Estimates only: a machine-learned model predicted what each named method would give, and no value below is a calculation or measurement. Some random noise has been added.

The relaxed separation work that estimated r²SCAN+rVV10 assigns to a film of Pt(001) on C54-structured TiSi2(001) with B at an areal density of 12.8 nm^-2 at the interface (remark: this method has passed no lab check, and failed one on pairs that react) is 2.9 J/m².
For the Ba(110)/B-ended VB2(0001) junction incorporating F at a dose of 1.0e15 cm^-2 (remark: this method has passed no lab check, and failed one on pairs that react), estimated r²SCAN+rVV10 gives the impurity-modified work of separation as about 2.8 J/m².
The estimated DFT (r2SCAN) data give the relaxed work of separation (cost per unit area of detaching the film, with the impurity on the more favourable face) for an overlayer of Pd(111) on NbN(001) with 5.2 atoms/nm² of B at the buried interface (remark: not checked against measurements) as 1.8 J/m².
We consider CuPd(110) on Mo2N(001) with a sheet density of 1.4e15 Mn atoms per cm² where the two meet (remark: this method has passed no lab check, and failed one on pairs that react), for which the estimated r²SCAN+rVV10 film-substrate work of separation (including relaxation, with the impurity remaining on the surface where it is more stable) is 4.5 J/m².
The short answer is that the estimated r²SCAN+rVV10 relaxed separation energy per unit area for the Sb(0001)/LaGaO3(120) boundary decorated with Cl impurities at 6.1e14 cm⁻² (remark: this method failed a lab check: a work of adhesion's change between two substrates) is 0.5 J/m².
The estimated DFT (r2SCAN) value of the relaxed work of separation for Cd(0001) on CaO(110) with 2.7 atoms of B per square nanometre trapped beneath the film (remark: not checked against measurements) is 0.9 J/m².
Question: For Sb(0001) on Ta-ended Ta2N(10-11) with B at 1.33 monolayer coverage trapped beneath the film (remark: not checked against measurements), what is the work of separation in estimated DFT (r2SCAN)? Answer: 1.30 J/m².
This section concerns Sn(100) on YF3(010) with a sheet density of 9.0e14 Si atoms per cm² between them (remark: not checked against measurements), whose impurity-modified work of separation in estimated DFT (r2SCAN) is 0.1 J/m².
For Co(0001)/baddeleyite-structured ZrO2(001) with Cl at an areal density of 8.7 nm^-2 between film and substrate (remark: this method failed a lab check: a work of adhesion's change between two substrates), the impurity-modified work of separation at the estimated r²SCAN+rVV10 level of theory is 0.4 J/m².
Modelling the Tl(0001)/PtSi(011) boundary decorated with an amount of H equivalent to 1.09 ML (remark: not checked against measurements) with estimated DFT (r2SCAN), one finds that the impurity-modified work of separation is 0.4 J/m².
If you need the relaxed film-substrate work of separation for Mo(110) in contact with PtSi(111) across an interface containing 9.0 atoms of S per square nanometre (remark: not checked against measurements), estimated DFT (r2SCAN) gives about 0.62 J/m².
